Machine-learning estimates, not calculations

crystal  space group  system  functional  remark  result
β-Si3N4  -  Sn on Si's site next to Zn on Si's site  estimated HSE06  -  binding energy of the complex formed via Sn_Si(0) + Zn_Si(-1) → Sn_Si–Zn_Si(-1) 0.09 eV
HfZrO4  Pc  Be substituting for Zr in the first coordination shell of interstitial K, an ordered alloy  ML-predicted HSE06  shallow levels aren't counted  +1/-1 transition level relative to the CBM (downward) 4.42 eV
β-Ga2O3  C2/m  Sn_Ga substitutional defect with Mn on the Ga sublattice as its nearest neighbour  ML-estimated HSE06  shallow levels aren't counted  +1/0 level, VBM-referenced 2.37 eV
monoclinic HfO2  -  S on O's site next to interstitial Ni  ML-estimated HSE06  shallow levels aren't counted  transition level below conduction band (+1/0) 2.5 eV
BeO  -  +2 state of interstitially diffusing Se, wurtzite  ML-estimated r2SCAN  -  migration barrier 1.59 eV
diamond cubic Si  -  first-neighbour pair formed by the Cr_i defect and an interstitial Cl atom  ML-estimated HSE06  shallow levels aren't counted  E(+2/+1) − E_VBM 0.28 eV
α-quartz SiO2  -  complex of a Mg_Si substitution and Te at an O site  estimated HSE06  shallow levels aren't counted  +2/+1 ionization level above the VBM 1.71 eV
Al2O3  R-3c  migration of interstitial Sr, corundum, charge +2  estimated r2SCAN  -  migration energy 3.06 eV
HfSiO4  I41/amd  Te(i) in charge state +2, zircon-type  ML-r2SCAN  -  diffusion barrier 0.9 eV
monoclinic ZrO2  -  Ba_Zr-Mn_i pair  surrogate HSE06  -  binding energy in the neutral charge state 4.26 eV
SiGe, ordered as zinc blende (the real alloy is random)  -  B on the Si sublattice as a nearest neighbour of a single Mg atom replacing Si  ML-predicted HSE06  -  binding energy with the Fermi level at mid-gap -0.31 eV
wurtzite GaN  P63mc  Na substituting for Ga paired with a single Ag atom replacing Ga at nearest-neighbour distance  estimated HSE06  -  pair binding energy at total charge -1 0.61 eV
crystalline InGaZnO4, with Ga and Zn ordered in rows  -  nearest-neighbour pair of the Na-on-Zn substitution and one N atom in place of a host O atom  surrogate HSE06  -  binding energy at E_F = mid-gap 0.09 eV
3C-SiC  -  nearest-neighbor pair of a carbon interstitial and a Re_Si substitution  surrogate HSE06  -  binding energy of the +1 complex 2.55 eV
bulk 2H-WS2  -  diffusing Ca interstitials, q = +2  ML-predicted r2SCAN  -  energy barrier for diffusion (excluding formation) 1.41 eV
cubic GaAs  -  H at an interstitial site directly beside a single F interstitial  estimated HSE06  -  binding energy of the complex formed via F_i(-1) + H_i(+1) → F_i–H_i(0) 0.95 eV
zinc-blende BAs  -  Na on B's site next to Si on B's site  ML-predicted HSE06  -  charge-conserving binding energy for Na_B(0) + Si_B(+1) → Na_B–Si_B(+1) 0.31 eV
rutile SnO2  -  complex of substitutional Ca on the Sn sublattice and a Ga atom occupying a Sn site  estimated HSE06  -  pair binding energy for a Fermi level at mid-gap 0.03 eV
anatase TiO2  I41/amd  S_O substitutional defect next to the Cu_i defect  ML-predicted HSE06  -  pair binding energy (S_O(+4) + Cu_i(+1) → S_O–Cu_i(+5)) -0.07 eV
orthorhombic Si2N2O  -  one Si atom in an interstitial position and Be on the Si sublattice side by side  surrogate HSE06  shallow levels aren't counted  +1/0 thermodynamic level (from VBM) 1.68 eV
bixbyite Y2O3  -  Zr on Y's site next to interstitial K  surrogate HSE06  shallow levels aren't counted  transition level above valence band (+1/0) 4.91 eV
h-BN  P63/mmc  complex of substitutional Ni on the B site and the Cu_i defect at nearest-neighbour separation  surrogate HSE06  -  binding energy (positive if they attract) (Ni_B(-1) + Cu_i(-1) → Ni_B–Cu_i(-2)) 2.78 eV
GeO2  P42/mnm  migration of interstitial Mn, rutile, charge +1  ML-r2SCAN  -  migration barrier 0.56 eV
bixbyite In2O3  Ia-3  Ti on the In sublattice and the Ba-on-In substitution on neighbouring sites  surrogate HSE06  -  pair binding energy at total charge +1 0.48 eV